compound	space group	functional	formation energy [eV/atom]
C6H7N3O2	#14	ML-r²SCAN+rVV10	-0.22